# Learned estimates of DFT results (not simulated directly)

ML-r2SCAN+rVV10 run on film of Fm-3m Pb(100) on P-3m1 BaMg2P2(0001) (remark: this method failed a lab check) finished: work per unit area to separate the interface into two free surfaces = 0.71 J/m^2
ML-r2SCAN+rVV10 run on film of Pm-3m YMg(100) on I-4 Cu2ZnSnS4(100), coincidence cell 2 (remark: this method failed a lab check) finished: work per unit area to separate the interface into two free surfaces = 3.84 J/m^2
ML-r2SCAN+rVV10 run on film of Fm-3m AgBr(100) on C2221 BaNb2O6(001) (remark: this method failed a lab check) finished: work per unit area to separate the interface into two free surfaces = 0.65 J/m^2
ML-r2SCAN+rVV10 run on film of P42/mnm CrO2(100) on P2/c YTaO4(010) (remark: this method failed a lab check) finished: work per unit area to separate the interface into two free surfaces = 1.09 J/m^2